Formula	Theory	Remark	Static dielectric constant ε0
amorphous silicon tantalum oxynitride (Ta/(Si+Ta) = 0.28, N/(N+O) = 0.19)	ML-DFT-r2SCAN	a learned potential made the glass	7.34